These calculated values have been blurred a little, so none is exact

We ran approximate HSE06 on La replacing Hf neighboring W replacing Hf in monoclinic HfO2 (space group P21/c) and found that its association energy (La(Hf)′ + W(Hf)•• → (La(Hf)–W(Hf))•, positive if bound) is 0.59 eV.
When C replacing N neighboring Mg replacing Al in AlN is calculated with approximate HSE06, the association energy (C(N)• + Mg(Al)′ → (C(N)–Mg(Al))×, positive if bound) is 1.1 eV.